Estimates, from a fitted model

Does anyone have the ML-estimated lattice constant c of NdNi0.6912Co0.0288Bi2.14 (P4/nmm) handy?
It's 12.0 Å.